crystal & space group & case & theory & filled surface states above valence top [eV] \\
\hline
Cs$_{3}$HO$_{8}$Se$_{2}$ & C2/c & (010) surface & ML-r2SCAN & 0.26 \\
Nd$_{2}$O$_{9}$Tb$_{4}$ & P2/m & (001) surface & ML-r2SCAN & 0.34 \\
CrO$_{7}$P$_{2}$Tl & P2$_{1}$/c & (010) surface & ML-r2SCAN+U & 0.29 \\
Au$_{3}$Ca$_{6}$Hg$_{2}$S$_{12}$Zn & I$\bar{4}$ & (110) surface & ML-r2SCAN & 0.18 \\
Na3GaS3 & C2/c & (110) surface & ML-r2SCAN & 0.31 \\
hydridosilsesquioxane & Ccc2 & (010) surface & ML-r2SCAN+U & 0.33 \\
Ba$_{23}$CaO$_{32}$Sr$_{8}$ & P4/mmm & (102) surface & ML-r2SCAN+U & 0.20 \\
Ra(OH)At·4H2O & P-1 & (30-2) surface & ML-r2SCAN & 0.28 \\
BIT & I$\bar{4}$3d & (110) surface & ML-r2SCAN & 0.19 \\
C$_{2}$H$_{8}$Cl$_{2}$TiN$_{4}$ & C2/c & (11$\bar{1}$) surface & ML-r2SCAN+rVV10 & 0.23 \\
In$_{2}$K$_{3}$P$_{4}$Rb$_{3}$ & C2/c & (110) surface & ML-r2SCAN+rVV10 & 0.16 \\
SiS2 & Fdd2 & (100) surface & ML-r2SCAN+rVV10 & 0.9 \\